Estimated by a model fitted to DFT

1. 3C-SiC (space group F-43m), Be on Si's site next to Cl on C's site: estimated HSE06 binding energy (Fermi level at the valence band maximum, positive if bound) 2.75 eV